Estimates for ideal, clean interfaces

Sb(0001) on Nb2C(01−11) (anti-CdI2 structure)
functional: estimated r²SCAN+rVV10
remark: this method has passed no lab check, and failed one on pairs that react
work of separation W_sep: 1.5 J m⁻²

tetragonal Ba2CaWO6(110) on a tetragonal AgGaS2(101) substrate
functional: estimated r²SCAN+rVV10
work of separation W_sep: 1.1 J m⁻²